Estimated by a model fitted to DFT

* film of tetragonal Pd4S (001) on rhombohedral NaLuS2 (0001): surrogate r2SCAN+rVV10 (remark: this method failed a lab check: work of separation) work of separation 0.98 J/m²
* film of L12 NbIr3 (111) on hcp Os (0001): surrogate r2SCAN+rVV10 work of separation 6.54 J/m²
* film of α-MoGe2 (001) on zircon-type TbPO4 (100): surrogate r2SCAN+rVV10 (remark: this method failed a lab check: work of separation) work of separation 1.06 J/m²
* film of hexagonal Mg (10-11) on hexagonal CuAlO2 (11-20): surrogate r2SCAN+rVV10 (remark: this method failed a lab check: work of separation) work of separation 1.2 J/m²
* I4/mcm W5Si3(110) on P6222 TaGe2(10-10): surrogate r2SCAN+rVV10 work of separation 3.63 J/m²
* film of tetragonal TiGa3 (001) on α-Ta (100): surrogate r2SCAN+rVV10 work of separation 3.71 J/m²
* film of tetragonal Ta5Si3 (211) on cubic Fe (110): surrogate r2SCAN+rVV10 work of separation 4.2 J/m²
* film of delafossite PtCoO2 (01-12) on orthorhombic Ag2GeS3 (010): surrogate r2SCAN+rVV10 (remark: this method failed a lab check: work of separation) work of separation 1.36 J/m²
* film of L21 Co2FeAl (100) on face-centered cubic Ag (100): surrogate r2SCAN+rVV10 work of separation 3.39 J/m²
* film of cubic Mg2Ge (110) on orthorhombic CaSO4 (001): surrogate r2SCAN+rVV10 work of separation 0.4 J/m²
* film of hexagonal MoC (10-10) on monoclinic As2Te3 (100): surrogate r2SCAN+rVV10 (remark: this method failed a lab check: work of separation) work of separation 0.72 J/m²
* film of orthorhombic perovskite NaMgF3 (001) on orthorhombic BaSiN2 (010): surrogate r2SCAN+rVV10 work of separation 0.46 J/m²
* film of orthorhombic Sr2Nb2O7 (010) on cubic BP (110): surrogate r2SCAN+rVV10 work of separation 0.4 J/m²
* film of cubic KCl (100) on orthorhombic Ca2Sn (100): surrogate r2SCAN+rVV10 work of separation 0.38 J/m²
* Cc Cu2GeSe3(010) on P4/nmm SnO(001): surrogate r2SCAN+rVV10 work of separation 0.48 J/m²
* Nb2C (01−12) covered by Au (111): surrogate r2SCAN+rVV10 (remark: this method has passed no lab check, and failed one on pairs that react) work of separation 3.27 J/m²